Values estimated by a neural network for real and hypothetical materials (not simulated directly).

Within ML-HSE06, ordered BiSe0.5S2.5 (Cmcm) is found to have a predicted band gap of 0.6 eV.
Within ML-HSE06, KLiTiF6 (P312) is found to have a predicted band gap of 7.3 eV.
Within ML-HSE06, Cs5Na13(BO3)6 (C2/m) is found to have a predicted band gap of 4.7 eV.
Within ML-GW (G0W0@r2SCAN), Ga2Ag4Pd3F14 (P-1) is found to have a predicted band gap of 2.8 eV.
Within ML-HSE06, TlCuSn3Se7 (P-1) is found to have a predicted band gap of 1.1 eV.
LaAg3Sb2Se8 (C2/c) was studied in ML-HSE06, where its predicted band gap equals 1.0 eV.
Zn2GaNbN4 (Pm) was studied in ML-HSE06, where its predicted band gap equals 2.5 eV.
C14H16F3NO2 (P-1) was studied in ML-HSE06, where its predicted band gap equals 4.6 eV.
La6FeCo2S6O7 (Cc) was studied in ML-HSE06, where its predicted band gap equals 1.9 eV.
Within ML-HSE06, Sc3AsN (Pm-3m) is found to have a predicted band gap of 0.0 eV.
Within ML-GW (G0W0@r2SCAN), PbNaSeI (R3m) is found to have a predicted band gap of 2.6 eV.
Within ML-HSE06, Ba2YGaSiO7 (P-1) is found to have a predicted band gap of 5.6 eV.